Machine-learning estimates, not calculations

{"formula": "germanium", "case": "S_Ge substitutional defect adjacent to the Li_i defect", "xc": "estimated HSE06", "remark": "shallow levels aren't counted", "+1/-1 charge-state transition energy above the VBM [eV]": 0.73}
{"formula": "monoclinic ZrO2", "case": "K in place of one Zr atom paired with an Y_Zr substitution", "xc": "ML-predicted HSE06", "remark": "shallow levels aren't counted", "transition level above valence band (0/-2) [eV]": 1.23}
{"formula": "2H-AlN", "case": "complex of the N_i defect and a single Lu atom replacing Al at nearest-neighbour separation", "xc": "ML-estimated HSE06", "remark": "shallow levels aren't counted", "location of ε(+3/+2) above the valence band edge [eV]": 0.06}
{"formula": "α-Al2O3", "case": "Ge on the Al site paired with interstitial Cr", "xc": "ML-predicted HSE06", "remark": "shallow levels aren't counted", "+3/+2 charge-state transition energy above the VBM [eV]": 2.94}
{"formula": "InGaZnO4", "sg": "P2/m", "case": "Al on Ga's site next to Re on In's site, an ordered alloy", "xc": "surrogate HSE06", "remark": "shallow levels aren't counted", "+3/+2 level relative to the VBM [eV]": 1.73}
{"formula": "α-quartz SiO2", "sg": "P3221", "case": "Li atom at an interstitial site beside a Li_Si substitution", "xc": "ML-estimated HSE06", "remark": "shallow levels aren't counted", "-1/-2 charge-state transition energy above the VBM [eV]": 3.83}
{"formula": "hafnon (HfSiO4)", "case": "C on O's site next to Mn on Si's site", "xc": "surrogate HSE06", "remark": "shallow levels aren't counted", "+3/+1 charge-state transition energy above the VBM [eV]": 2.9}
{"formula": "HfO2", "sg": "Pca21", "case": "Ta substituting for Hf as a nearest neighbour of S on the O sublattice", "xc": "estimated HSE06", "remark": "shallow levels aren't counted", "thermodynamic -2/-3 level above the valence band [eV]": 5.24}